# Estimates from a network trained on simulations (not simulated directly)

At the ML-r2SCAN level, rhombohedral Ta3HfO6 (space group R-3) shows a bulk modulus K of 159 GPa.